Estimates for ideal, clean interfaces

Compound & Functional & Remark & Work of separation [J/m²] \\
\hline
HfIr$_{3}$(111)/Li(111) & estimated r2SCAN+rVV10 & - & 2.78 \\
P4/nmm HfSiS(001) on Pnma Ca2Sn(100) & estimated r2SCAN+rVV10 & this method failed a lab check: work of separation & 0.75 \\
Nb$_{3}$Sn(110)/CaPtO$_{3}$(110) & estimated r2SCAN+rVV10 & this method failed a lab check: work of separation & 5.12 \\
cubic SrZrO$_{3}$(110)/MgTe$_{2}$(110) & estimated r2SCAN+rVV10 & - & 0.92 \\